Machine-learning estimates, not calculations

Task: estimate the estimated HSE06 result for the Y<sub>Ga</sub>–Br<sub>N</sub> complex in gallium nitride (remark: shallow levels aren't counted).
Answer: E(+2/0) - E<sub>VBM</sub> 2.92 eV

Task: estimate the estimated HSE06 result for the O<sub>N</sub>–K<sub>B</sub> complex in h-boron nitride [No. 194] (remark: shallow levels aren't counted).
Answer: E(+1/0) - E<sub>VBM</sub> 1 eV

Task: estimate the estimated HSE06 result for the Li<sub>i</sub>–Cu<sub>Hf</sub> complex in monoclinic hafnia [No. 14] (remark: shallow levels aren't counted).
Answer: acceptor ionization energy (0/-1) 1.66 eV

Task: estimate the ML-predicted HSE06 result for the Se<sub>Si</sub>–P<sub>C</sub> complex in 4H-silicon carbide (remark: shallow levels aren't counted).
Answer: E(+1/0) - E<sub>VBM</sub> 2.99 eV

Q: What does ML-estimated HSE06 give for Be on Al's site next to Cl on O's site in theta-Al2O3 [C2/m] (remark: shallow levels aren't counted)?
A: The E(+2/+1) - E<sub>VBM</sub> is 0.16 eV.

Q: What does surrogate HSE06 give for Ge on Ga's site next to interstitial F in β-Ga2O3 [C2/m] (remark: shallow levels aren't counted)?
A: The E(+1/0) - E<sub>VBM</sub> is 0.82 eV.

Q: What does surrogate HSE06 give for Ga on Ge's site next to S on O's site in alpha-quartz GeO2 [P3121] (remark: shallow levels aren't counted)?
A: The E(+3/+1) - E<sub>VBM</sub> is 1.31 eV.

Task: estimate the ML-predicted HSE06 result for the Cl<sub>Se</sub>–Be<sub>W</sub> complex in 2H-tungsten diselenide [No. 194] (remark: shallow levels aren't counted).
Answer: E(-2/-3) - E<sub>VBM</sub> 1.31 eV

Q: What does surrogate HSE06 give for interstitial Cl next to interstitial Ni in wurtzite AlN [P63mc] (remark: shallow levels aren't counted)?
A: The acceptor ionization energy (0/-1) is 3.44 eV.

Task: estimate the surrogate HSE06 result for the Ga<sub>Sb</sub>–Fe<sub>Ga</sub> complex in gallium antimonide (remark: shallow levels aren't counted).
Answer: E(-1/-2) - E<sub>VBM</sub> 0.53 eV

Q: What does ML-estimated HSE06 give for the Fe<sub>i</sub>–Hf<sub>Zr</sub> complex in monoclinic zirconium dioxide [No. 14] (remark: shallow levels aren't counted)?
A: The E(-1/-2) - E<sub>VBM</sub> is 5.09 eV.

Q: What does ML-estimated HSE06 give for the F<sub>Ge</sub>–Be<sub>Ge</sub> complex in germanium (remark: shallow levels aren't counted)?
A: The E(+1/0) - E<sub>VBM</sub> is 0.52 eV.